Surrogate-model predictions

Q: What does ML-estimated HSE06 give for the B_C-Y_C complex in 4H-SiC?
A: The binding energy (positive if they attract) (between neutral defects) is 1.85 eV.